Formula & Symmetry & Functional & Excess of the least direct gap over the band gap by DD-r2SCANH [eV] \\
\hline
BaScBiO₄ & Aem2, #39 & ML-DD-r2SCANH with spin-orbit coupling & 0.103 \\
MgSn₃O₇ & Pca2₁, #29 & ML-DD-r2SCANH with spin-orbit coupling & 0.015 \\
K₃Cd₂SbO₆ & C2/m, #12 & ML-DD-r2SCANH with spin-orbit coupling & 0.171 \\
La₂GeS₄ & P2₁/m, #11 & ML-DD-r2SCANH with spin-orbit coupling & 0.147 \\